These calculated values have been blurred a little, so none is exact

approximate HSE06 hybrid DFT run on HfO2 (Pca21), C_O-C_O pair (remark: a level of C_O–C_O may be missing) finished: binding energy (positive if they attract) (C_O(-1) + C_O(0) → C_O–C_O(-1)) = 3.61 eV
approximate HSE06 hybrid DFT run on α-Al2O3 (R-3c), Ga on Al's site next to Ti on Al's site finished: binding energy (positive if they attract) (Ga_Al(0) + Ti_Al(0) → Ga_Al–Ti_Al(0)) = 0.06 eV
approximate HSE06 hybrid DFT run on 4H-SiC, Sc_Si-Ti_Si pair finished: binding energy (positive if they attract) (Fermi level at the conduction band's bottom) = -0.13 eV
approximate HSE06 hybrid DFT run on HfZrO4 (Pc), La_Hf-La_Zr pair, compositionally ordered alloy finished: binding energy (positive if they attract) (between neutral defects) = 1.2 eV